Ca2LiPS in P4/mmm
functional: ML-r²SCAN
elastic constant C44: 34.4 GPa

Zn2CuGa3Al4 in P3m1, No. 156
functional: ML-r²SCAN
elastic constant C44: 23.6 GPa

Sc2TiIr9 in P4/mmm, No. 123
functional: ML-r²SCAN
elastic constant C44: 188.1 GPa

K3GaO3 in C2/m, No. 12
functional: ML-r2SCAN+U
elastic constant C44: 17.4 GPa

Fe4SiGe in C2/m
functional: ML-r²SCAN
elastic constant C44: 98.8 GPa

Nb2ZnGa3 in P63/mmc, No. 194
functional: ML-r²SCAN
elastic constant C44: 98.2 GPa

GeMo2W14N20 in C2, No. 5
functional: ML-r²SCAN
elastic constant C44: 193.2 GPa

Sc2MgRh5Si2 in P4/mbm, No. 127
functional: ML-r²SCAN
elastic constant C44: 79.6 GPa

HgGaAlSiAs4 in I-4, No. 82
functional: ML-r²SCAN
elastic constant C44: 50.5 GPa

H2SO4 in P212121
functional: ML-r2SCAN+rVV10
elastic constant C44: 13.3 GPa

TiAl4Zn2Se4S6 in P21
functional: ML-r2SCAN+rVV10 and r2SCAN
elastic constant C44: 23.7 GPa

SrAuGa3 in I4mm, No. 107
functional: ML-r²SCAN
elastic constant C44: 35.9 GPa

Ta3Rh2Zn in R-3c, No. 167
functional: ML-r²SCAN
elastic constant C44: 65.2 GPa

Pt2AuGa in P-4m2, No. 115
functional: ML-r²SCAN
elastic constant C44: 44.7 GPa

Sr18CdSi6Pd7 in P-3
functional: ML-r²SCAN
elastic constant C44: 18.1 GPa

Y2ZrNb3C4N3 in P-3m1, No. 164
functional: ML-r²SCAN
elastic constant C44: 170.7 GPa